ML-r2SCAN gives MnCuAg2Sn2 (P3m1) an E_f of 0.06 eV atom⁻¹.

ML-r²SCAN+rVV10 with HSE06 band edges gives Fddd RuAl2(001) on Fm-3m K2S(111) a valence band offset (RuAl₂ relative to K₂S) of 2.12 eV.

ML-r²SCAN+rVV10 with HSE06 band edges predicts that the Pbca HfO₂(011)/Fm3̄m K₂Te(111) interface has a valence band offset (HfO₂ relative to K₂Te) of -2.15 eV.

ML-r²SCAN+rVV10 predicts that Sn₆W₈Mo₃As₆Te₅Se₂Sb₁₅ (P3, trigonal) (temperature: 300) has an average lattice thermal conductivity κL at 300 K without isotope scattering (Boltzmann transport equation, r2SCAN) of 8.5 W/(m K).

ML-r²SCAN with HSE06 band edges predicts that V on a Ge(111) substrate (remark: this method failed a lab check) has a ΦBn of 0.59 eV.

ML-HSE06 predicts that Ga on Te's site in MgTe (P63mc) (remark: further charges may be stable) has a trap level Et − Ev (0/-1) of 1.93 eV.

ML-r²SCAN with HSE06 band edges predicts that a missing Ge atom in Fe₈SnGe₇SeS₇ (P2₁/c, monoclinic) (remark: further charges may be stable) has a trap level Et − Ev (+1/0) of 0.43 eV.

an ML model of the study of a defect (r²SCAN, against HSE06's band edges) gives interstitial Ir in NiTiO₃ (R3̄, rhombohedral) (remark: further charges may be stable) a ΔHf of the defect at EF = E_VBM + Eg/2 in its most favorable growth limit of 4.36 eV.

ML-r²SCAN+rVV10 gives the Rh(111)/monolayer SnS contact a work of separation without relaxation of 2.05 J/m^2.

ML-HSE06 predicts that the (001) surface of Cu3Mo2O8(SiO3) (C2/m) (from the bulk band edges) has an ionization potential (IP) of 8.89 eV.

ML-r2SCAN gives the (21-31) surface of TcTeRuO6 (P321) a hydrogen adsorption energy calculated with the r²SCAN functional of -1.11 eV.

ML-RPBE predicts that a Sc₂TcGa(110) slab (Cmcm, orthorhombic) has a ΔE_H (RPBE) of -0.83 eV.